| Formula | Functional | Remark | Work of separation [J/m²] |
|---|---|---|---|
| monoclinic molybdenum ditelluride (001)/tetragonal germanium dioxide (101) | ML-r²SCAN+rVV10 | this method failed a lab check | 0.39 |
| tetragonal Mn<sub>2</sub>Au(001)/trigonal CaMg<sub>2</sub>As<sub>2</sub>(0001) | ML-r²SCAN+rVV10 | this method failed a lab check | 1.45 |
| rhombohedral CaPdF<sub>6</sub>(01-12)/tetragonal tin dioxide (100) | ML-r²SCAN+rVV10 | this method failed a lab check | 0.75 |
| tetragonal strontium orthotitanate (001)/rhombohedral boron(01-12) | ML-r²SCAN+rVV10 | this method failed a lab check | 1.98 |
| orthorhombic zirconium disilicide (021)/tetragonal Mn<sub>2</sub>Au(110) | ML-r²SCAN+rVV10 | this method failed a lab check | 2.64 |
| rhombohedral SrZrN<sub>2</sub>(10-14)/monoclinic Bi<sub>2</sub>In<sub>4</sub>S<sub>9</sub>(001) | ML-r²SCAN+rVV10 | this method failed a lab check | 1.09 |
| tetragonal VNi<sub>3</sub>(101)/cubic ErNiSb(110) | ML-r²SCAN+rVV10 | this method failed a lab check | 3.58 |
| I41/amd Sn(100) on F-43m ErNiSb(110) | ML-r²SCAN+rVV10 | this method failed a lab check | 1.55 |
| hexagonal lanthanum(0001)/cubic gallium antimonide (110) | ML-r²SCAN+rVV10 | this method failed a lab check | 1.96 |
| tetragonal Bi<sub>2</sub>OS<sub>2</sub>(001)/cubic cadmium telluride (110) | ML-r²SCAN+rVV10 | this method failed a lab check | 0.25 |
| indium monoselenide (0001) [P6<sub>3</sub>/mmc]/monoclinic lanthanum disilicate (011) | ML-r²SCAN+rVV10 | this method failed a lab check | 0.28 |
| cubic titanium nitride (100)/cubic barium fluoride (111) | ML-r²SCAN+rVV10 | this method failed a lab check | 0.64 |